Machine-learning estimates, not calculations

1. Immm Nb3B4(001) on P4/mbm Hf3Ge2(100): ML-r2SCAN+rVV10 work of separation 4.14 J m⁻²
2. Pt$_3$Sn(111) coating on La$_2$O$_3$(0001) (A-type sesquioxide structure): ML-r2SCAN+rVV10 (remark: this method failed a lab check: a work of adhesion's change between two substrates) work of separation 1.15 J m⁻²
3. Ni(111) on V-ended SrVO3(001) (cubic perovskite structure): ML-r2SCAN+rVV10 (remark: this method has passed no lab check, and failed one on pairs that react) work of separation 1.8 J m⁻²
4. FeSn(0001) [P6/mmm] deposited on Nb$_5$N$_6$(0001) [P6$_3$/mcm]: ML-r2SCAN+rVV10 work of separation 2.43 J m⁻²
5. Ni(111) coating on MoO$_2$($\bar{1}$01) (tugarinovite structure): ML-r2SCAN+rVV10 (remark: this method has passed no lab check, and failed one on pairs that react) work of separation 1.81 J m⁻²
6. P63/mmc Nb2AlC(10-10) on P63/mmc Ti2AlN(10-10): ML-r2SCAN+rVV10 work of separation 4.5 J m⁻²
7. Ni$_5$Ge$_3$(100) [C2] deposited on NbRh$_3$(110) [Pm$\bar{3}$m]: ML-r2SCAN+rVV10 work of separation 4.15 J m⁻²
8. Ti$_5$Al$_2$C$_3$(0001) [R$\bar{3}$m] deposited on CuAu(110) [P4/mmm]: ML-r2SCAN+rVV10 work of separation 4.32 J m⁻²